D022 NbGa3(101)/cubic TiN(100) interface, coincidence cell 2; ML-r2SCAN+rVV10; contact potential difference Φ(NbGa3) − Φ(TiN) 1.69 eV
δ-Ni2Si(100)/hexagonal Ho(10-11) interface, coincidence cell 3; ML-r2SCAN+rVV10; contact potential difference Φ(Ni2Si) − Φ(Ho) 1.29 eV
orthorhombic PdGe(101)/orthorhombic Ag3Sn(100) interface; ML-r2SCAN+rVV10; contact potential difference Φ(PdGe) − Φ(Ag3Sn) 0.20 eV
body-centered tetragonal In(101)/tetragonal MnAl(101) interface; ML-r2SCAN+rVV10; contact potential difference Φ(In) − Φ(MnAl) -0.64 eV
monoclinic HfTe3(001)/bcc W(111) interface; ML-r2SCAN+rVV10; contact potential difference Φ(HfTe3) − Φ(W) 0.67 eV
hcp Os(0001)/bcc W(110) interface; ML-r2SCAN+rVV10; contact potential difference Φ(Os) − Φ(W) 0.43 eV
P4/mbm Nb3Si2(110) on R-3m Y2C(0001); ML-r2SCAN+rVV10; contact potential difference Φ(Nb3Si2) − Φ(Y2C) 0.70 eV
hexagonal Nb3Se4(10-10)/cementite-type Cr3C(001) interface; ML-r2SCAN+rVV10; contact potential difference Φ(Nb3Se4) − Φ(Cr3C) -0.67 eV